Estimates only: a machine-learned model predicted what each named method would give, and no value below is a calculation or measurement. Some random noise has been added.

For one Si atom in place of a host Se atom and an adsorbed Cl atom on neighbouring sites in monolayer MoSe2, the neutral complex binding energy at the ML-HSE06 level of theory is about 2.8 eV.
With the ML-HSE06 functional, the neutral-state binding energy for GaSb containing a single Cu interstitial and a single N atom replacing Sb as nearest neighbours works out to 0.70 eV.
Note on the nearest-neighbour configuration of one Fe atom in an interstitial position and the Te-on-O substitution in quartz-type GeO2: neutral binding energy (referenced to the two isolated neutral defects, positive if pairing is favoured) with ML-HSE06 is about -0.1 eV.
With ML-HSE06, the pair binding energy (energy of the isolated neutral defects minus that of the neutral pair) for interstitial N as a nearest neighbour of Pt at a site normally held by La in rhombohedral LaAlO3 is 2.1 eV.
